Rough figures, taken from calculations and perturbed at random

A complex of substitutional F on the O sublattice and a Ge_Y substitution in C-type Y2O3 was studied in approximate HSE06, where its binding energy of the pair in charge state -1 equals 1.5 eV.
The Si vacancy immediately neighbouring B occupying one Si site in zinc-blende SiGe (an ordered alloy) was studied in approximate HSE06 (remark: B_Si–v_Si can rearrange into a lower defect; B_Si(-1) can rearrange into a lower defect), where its defect-pair binding energy for B_Si(-1) + v_Si(-1) → B_Si–v_Si(-2) equals -0.39 eV.